Mg5OS4 (Cmc21); ML-DFT-r2SCAN; high-frequency dielectric constant 3.83
PbNb8O21 (P2/c); ML-DFT-r2SCAN; high-frequency dielectric constant 5.55
Ba2YPO6 (Fm-3m); ML-DFT-HSE06; high-frequency dielectric constant 3.76
Tm3Ti2Al9Cd4B12O44 (P2); ML-DFT-r2SCAN; high-frequency dielectric constant 3.52
NbV2Co3O12 (Cc); ML-PBEsol+U; high-frequency dielectric constant 7.90
CaHf(AsO4)2 (C2/m); ML-DFT-HSE06; high-frequency dielectric constant 3.02
Na2PuO2(BO3) (Cmcm); ML-r2SCAN+U and HSE06; high-frequency dielectric constant 3.11
ordered SrZr0.5Ti0.5S3 (P-6); ML-DFT-HSE06; high-frequency dielectric constant 8.02
LuSc3O6 (C2); ML-DFT-r2SCAN; high-frequency dielectric constant 4.15
Nb2Mo4O17 (P-1); ML-DFT-HSE06; high-frequency dielectric constant 4.74
NaSr2YW2O12 (P2/c); ML-DFT-r2SCAN; ion-clamped dielectric constant (r²SCAN) 3.44
YB3S6 (P63/mmc); ML-DFT-HSE06; high-frequency dielectric constant 4.36
ZnCa2Se3 (P-3m1); ML-DFT-HSE06; high-frequency dielectric constant 5.85
LCO (LiCoO2) (R-3m); ML-DFT-HSE06; high-frequency dielectric constant 4.91
MnMoSe4 (P-6m2); ML-DFT-HSE06; high-frequency dielectric constant 13.8
Ca12Y14O33 (I-4); ML-DFT-r2SCAN; ion-clamped dielectric constant (r²SCAN) 3.62
PaGaHO4 (Aea2); ML-DFT-HSE06; high-frequency dielectric constant 4.01
NaAg3O2 (Ibam); ML-DFT-r2SCAN; high-frequency dielectric constant 6.12
AgAlGeSe4 (I-4); ML-DFT-HSE06; high-frequency dielectric constant 6.46
ordered Ba0.5Sr0.5NiAs2O7 (P-1); ML-DFT-HSE06; high-frequency dielectric constant 3.11
Cs3NbSe4 (Pnma); ML-r2SCAN and r2SCAN+rVV10; high-frequency dielectric constant 3.99
Cd3MgTe4 (I-42m); ML-DFT-r2SCAN; ion-clamped dielectric constant (r²SCAN) 6.65
Mg3Fe3SbSi2O14 (P-1); ML-r2SCAN+U and HSE06; high-frequency dielectric constant 3.36
Y8Sc7CrO24 (P-1); ML-r2SCAN0; high-frequency dielectric constant 3.83
SrZrTeO6 (P312); ML-DFT-r2SCAN; ion-clamped dielectric constant (r²SCAN) 3.39
Zn2GeH4Br2 (P1); ML-r2SCAN and r2SCAN+rVV10; high-frequency dielectric constant 3.57
LiCoP4O12 (C2/c); ML-DFT-HSE06; high-frequency dielectric constant 2.57
In7IrVO8 (F-43m); ML-DFT-HSE06; high-frequency dielectric constant 6.22
Li5NbO4 (Imm2); ML-DFT-r2SCAN; ion-clamped dielectric constant (r²SCAN) 4.92
CeThPd6O16 (Cm); ML-DFT-r2SCAN; high-frequency dielectric constant 9.0
BaNd2Ir2H12Te (P21/m); ML-DFT-r2SCAN; ion-clamped dielectric constant (r²SCAN) 6.18
YPtSbO6 (P312); ML-DFT-HSE06; high-frequency dielectric constant 4.27